Compound	Space group	System	Method	Work function [eV]
Mn3Au	Pm-3n, No. 223	(211) surface plane	ML-DFT-r2SCAN	4.1